A fitted model's guesses for materials that may not exist (not simulated directly):

Calculations on Ga<sub>0.1875</sub>In<sub>0.8125</sub>As/In<sub>0.625</sub>Al<sub>0.25</sub>Ga<sub>0.125</sub>As, strained to In<sub>0.5</sub>Al<sub>0.5</sub>P (001) with ML-HSE06 + SOC (remark: this method failed a lab check) yield a hole barrier from the first layer into the second of 0.2 eV.

With ML-HSE06 + SOC, we obtain for Al0.5Ga0.5As0.625Sb0.375/In0.3125Al0.6875P on InP(001) (remark: this method failed a lab check) a hole barrier from the first layer into the second of 0.7 eV.

With ML-HSE06 + SOC, we obtain for In<sub>0.5</sub>Al<sub>0.0625</sub>Ga<sub>0.4375</sub>As<sub>0.8125</sub>Sb<sub>0.1875</sub>/Al<sub>0.625</sub>In<sub>0.375</sub>As, strained to GaSb (001) (remark: this method failed a lab check) a hole barrier from the first layer into the second of 0.3 eV.

Calculations on AlSb<sub>0.375</sub>As<sub>0.625</sub>/Ga<sub>0.125</sub>In<sub>0.875</sub>As, strained to GaAs (001) with ML-HSE06 + SOC (remark: this method failed a lab check) yield a hole barrier from the first layer into the second of -0.2 eV.

Calculations on GaN/In<sub>0.125</sub>Al<sub>0.3125</sub>Ga<sub>0.5625</sub>N, strained to AlN (0001) with ML-HSE06 + SOC (remark: this method failed a lab check) yield a hole barrier from the first layer into the second of 0.0 eV.

Calculations on Hg<sub>0.0625</sub>Zn<sub>0.6875</sub>Cd<sub>0.25</sub>Se/In<sub>0.3125</sub>Al<sub>0.6875</sub>As<sub>0.75</sub>P<sub>0.25</sub>, strained to InP (110) with ML-HSE06 + SOC (remark: this method failed a lab check) yield a hole barrier from the first layer into the second of -0.5 eV.

Calculations on ZnO/AlSb<sub>0.75</sub>As<sub>0.25</sub>, strained to InP (001) with ML-HSE06 + SOC (remark: this method failed a lab check) yield a hole barrier from the first layer into the second of -1.2 eV.

With ML-HSE06 + SOC, we obtain for Al<sub>0.4375</sub>Ga<sub>0.5625</sub>As<sub>0.625</sub>P<sub>0.375</sub>/Cd<sub>0.625</sub>Zn<sub>0.375</sub>S, strained to GaAs (001) (remark: this method failed a lab check) a hole barrier from the first layer into the second of 1.2 eV.

Calculations on In<sub>0.3125</sub>Al<sub>0.1875</sub>Ga<sub>0.5</sub>As<sub>0.625</sub>P<sub>0.375</sub>/Ga<sub>0.1875</sub>Al<sub>0.8125</sub>As, strained to GaAs (110) with ML-HSE06 + SOC (remark: this method failed a lab check) yield a hole barrier from the first layer into the second of 0.3 eV.

With ML-HSE06 + SOC, we obtain for In<sub>0.4375</sub>Ga<sub>0.5625</sub>As<sub>0.0625</sub>P<sub>0.9375</sub>/Hg<sub>0.5625</sub>Zn<sub>0.4375</sub>S<sub>0.9375</sub>Te<sub>0.0625</sub>, strained to AlP (001) (remark: this method failed a lab check) a hole barrier from the first layer into the second of 0.3 eV.

With ML-HSE06 + SOC, we obtain for Hg0.125Mg0.875Te/MgSe0.25Te0.75 on GaSb(001) (remark: this method failed a lab check) a hole barrier from the first layer into the second of 0.3 eV.

Calculations on In0.5Al0.125Ga0.375As/In0.9375Al0.0625P on InAs(001) with ML-HSE06 + SOC (remark: this method failed a lab check) yield a hole barrier from the first layer into the second of 0.3 eV.

Calculations on Ge<sub>0.0625</sub>Si<sub>0.9375</sub>/GaP<sub>0.25</sub>As<sub>0.75</sub>, strained to Ge (110) with ML-HSE06 + SOC (remark: this method failed a lab check) yield a hole barrier from the first layer into the second of 0.1 eV.

Calculations on Al0.1875Ga0.8125As0.875P0.125/AlAs on InP(001) with ML-HSE06 + SOC (remark: this method failed a lab check) yield a hole barrier from the first layer into the second of 0.5 eV.

Calculations on In0.4375Ga0.5625As/In0.6875Ga0.3125As0.25P0.75 on InP(001) with ML-HSE06 + SOC (remark: this method failed a lab check) yield a hole barrier from the first layer into the second of 0.3 eV.

Calculations on Ge<sub>0.1875</sub>Si<sub>0.8125</sub>/Ge<sub>0.875</sub>Si<sub>0.125</sub>, strained to GaP (001) with ML-HSE06 + SOC (remark: this method failed a lab check) yield a hole barrier from the first layer into the second of -0.7 eV.